Estimates from a network trained on simulations for materials that may not exist (not first-principles results).

## Mg3Pt2In3 (Pmmm)
ML-r²SCAN results
perceptual lightness L*: 88

## Sr2AgAuSb2 (P2_12_12)
ML-r2SCAN+rVV10 results
perceptual lightness L*: 77

## Al13Zn4Cu3Ni2 (P-1)
ML-r²SCAN results
perceptual lightness L*: 86

## ZrGa2Al3 (C2/m)
ML-r²SCAN results
perceptual lightness L*: 84

## Th3TiNbFe6P7 (P1)
ML-r²SCAN results
perceptual lightness L*: 75

## V3C2Ga (P6_3/mmc)
ML-r²SCAN results
perceptual lightness L*: 76

## Ta3Nb3P5 (C2/m)
ML-r²SCAN results
perceptual lightness L*: 77

## ThMnGe2 (Cmcm)
ML-r²SCAN results
perceptual lightness L*: 77

## La2Pd2Sn (P4/mbm)
ML-r²SCAN results
perceptual lightness L*: 74

## Ca2Ir12Si7 (P-6)
ML-r²SCAN results
perceptual lightness L*: 77

## MgNiAu2 (P4/mmm)
ML-r²SCAN results
perceptual lightness L*: 83

## Ca2Pd2Cd (C2/c)
ML-r²SCAN results
perceptual lightness L*: 80

## VCrRhMn (F-43m)
ML-r²SCAN results
perceptual lightness L*: 79

## Al3V3Zn6Ga8Pd8 (P3m1)
ML-r²SCAN results
perceptual lightness L*: 79

## CaYSb (I4/mmm)
ML-r2SCAN+rVV10 results
perceptual lightness L*: 63

## Sr6Ca4Cu5Ir15Pt20 (P-3m1)
ML-r²SCAN results
perceptual lightness L*: 80

## Yb6Mg9Zr10Ga9Sn6 (C2/m)
ML-r²SCAN results
perceptual lightness L*: 77

## YInSi3Ir2Rh2O (P1)
ML-r²SCAN results
perceptual lightness L*: 73

## ZrTaGaC (P-6m2)
ML-r²SCAN results
perceptual lightness L*: 75

## Mn5Cr3 (Cmmm)
ML-r²SCAN results
perceptual lightness L*: 69

## Hf2Rh5Ga (P2_13)
ML-r²SCAN results
perceptual lightness L*: 78

## Ca3CoSi2 (Cmmm)
ML-r²SCAN results
perceptual lightness L*: 74

## ScHf2ZrAg4 (P4/mmm)
ML-r²SCAN results
perceptual lightness L*: 73

## Ca3In3Ga9Co2Cu2 (C2/m)
ML-r²SCAN results
perceptual lightness L*: 83

## HfAu6Cu (P4/mmm)
ML-r²SCAN results
perceptual lightness L*: 79

## NbNiGeZn (F-43m)
ML-r²SCAN results
perceptual lightness L*: 76

## Ba2SrIn2Si2 (Immm)
ML-r²SCAN results
perceptual lightness L*: 72

## Ca2Au4Ga3Zn (P-4m2)
ML-r²SCAN results
perceptual lightness L*: 87

## Mg5Pd (C2/m)
ML-r²SCAN results
perceptual lightness L*: 91

## Ca2Pd4InAl3 (P-4m2)
ML-r²SCAN results
perceptual lightness L*: 89

## Zr5Rh3 (P6_3/mcm)
ML-r²SCAN results
perceptual lightness L*: 80

## Y6GeAs2Te3 (C2/m)
ML-r2SCAN+rVV10 results
perceptual lightness L*: 62